Learned estimates of DFT results (not simulated directly):

hexagonal MoTe2(0001) on an orthorhombic CsPbBr3(010) substrate | ML-r2SCAN+rVV10 with HSE06 band edges | VBM of MoTe2 relative to CsPbBr3 0.40 eV
Li2Sr2Ge3 in Cmcm | ML-PBEsol | bulk modulus 40.7 GPa